Estimates, from a fitted model

Columns: ML-estimated C44 [GPa]; ML-estimated highest phonon frequency [THz]; ML-estimated polycrystalline bulk modulus [GPa]
IrTiO₄ (I4₁/amd) is 90 23.5 250
ordered Hf₀.₅Ti₀.₅Si is 100 13.5 150
Nb₀.₃₄Mo₀.₆₆ is 65 9.32 250
Ar₀.₉₇V₀.₀₃ is 2.0 8.16 2.9
MgB₄O₇ is 130 37.4 210
Ni₀.₉₅Pd₀.₀₅ is 120 8.89 190
Ti₀.₉Rb₀.₁ is 30 8.92 65
Ag₀.₉₅Au₀.₀₅ is 46 5.22 110
Er₂TeC₂O₁₀ is 37 44.6 110
Ag₀.₉₂Au₀.₀₈ is 48 5.06 110
NaPS3 (R-3c) is 11 17.7 17
N₀.₉₅P₀.₀₅H₄ClO₄ is 5.8 107 14
Cs₂WCl₅.₄O₀.₆ is 8.0 18.1 14
LaSbF₈ is 19 20.4 34
Cd2Si is 33 6.22 63
ordered K₁.₅Li₀.₅CrO₄ is 13 28.9 29